# A fitted model's guesses for known or invented materials (not calculations)

We ran ML-r2SCAN meta-GGA on a (010)-oriented SrScZrN3 surface (Cmcm) and found that its VBM depth below vacuum is 2.38 eV.